Formula & Symmetry & Method & Tensile surface stress averaged over directions [N/m] \\
\hline
Zr2Si2PdPt(0001) surface & P-6, no. 174 & ML-r²SCAN & 0.77 \\
Al19Co2Au4(012) surface & P2/m, no. 10 & ML-r²SCAN & 1.54 \\